Estimated by a model fitted to DFT

formula	method	remark	ideal work of separation (W_sep) [J m⁻²]
P-3m1 zirconium ditelluride (0001)/F-43m gallium arsenide (111)B interface	ML-r2SCAN+rVV10	this method failed a lab check: work of separation	0.43
P63/mmc titanium (10-10)/Pbcn dimolybdenum carbide (010) interface	ML-r2SCAN+rVV10	-	5.39